Estimated by a model fitted to DFT

TmAu(111)/Y2C(10-14)
functional: surrogate r2SCAN+rVV10
work per unit area to separate the interface into two free surfaces: 2.04 J m⁻²